# Predictions of a model fitted to DFT for real and hypothetical materials (not first-principles results)

We ran ML-r2SCAN with HSE06's shift on Hf0.61Y0.39O1.805 glass (remark: a learned potential made the glass; this method failed a lab check) and found that its estimated Tauc gap is 5.50 eV. When Y0.54B0.34Si0.12O1.56 glass is calculated with ML-r2SCAN with HSE06's shift (remark: a learned potential made the glass; this method failed a lab check), the estimated Tauc gap is 6.17 eV. We ran ML-r2SCAN with HSE06's shift on HfZrTiOxNy glass (Hf:Zr:Ti = 59:24:17, O:N = 90:10) (remark: a learned potential made the glass; this method failed a lab check) and found that its estimated Tauc gap is 3.77 eV. When Al0.55Si0.24B0.21O1.62 glass is calculated with ML-r2SCAN with HSE06's shift (remark: a learned potential made the glass; this method failed a lab check), the estimated Tauc gap is 6.38 eV.